Estimates, from a fitted model

Columns: ML-estimated band-gap energy [eV]; ML-estimated bulk modulus B [GPa]
RbCo(TeO3)2 3.11 38.1
As4PbSe3 0.92 39.6
Cu4H19Cs19Cd7N4O19 2.53 24.6
Rb2ZrI4Br2 2.24 11.9
NaYGeS4 3.08 35.8
RbCu10SnSb3Se12 1.08 36.7
Lu2Te3 1.22 39.4
MnSrF4 (P-1, #2) 6.61 67
TiPtSi0.25Ge0.75 1.20 176
Ga0.95Mn0.05P 2.05 85
Tl4MgTe3 0.69 23.1
Gd3Re2BrO8 1.52 125
KCu0.95Rb0.05SnSe3 1.24 24.6
BaTi0.96Hf0.04O3 3.23 123
CaMg0.85Ni0.15SiO4 5.54 109
Cs2Sn0.99Te0.01Br6 2.93 10.8
RbAlBr3 4.18 12.3
Rb0.1Cs1.9SnI2Br4 1.87 10.7
Ag2In2SnSe6 1.30 32.9
Ca2CdSO6 5.01 87
Na3WBrS4 3.03 17.3
K2NbAg3SeS4 2.02 25.8
Rb2BaSnSe4 2.54 19.2
In1.8Cu0.2Se2.7 1.27 35.4